amorphous Ga–Ge–S (15 at.% Ga, 30 at.% Ge and 55 at.% S) by an ML model of a learned potential → ρ$_{mass}$ 3.43 g/cc
amorphous Ge-Sr-Ta-O-N (cation ratio Ge:Sr:Ta = 37:32:31, N/(N+O) = 0.4) by an ML model of a learned potential → ρ$_{mass}$ 5.52 g/cc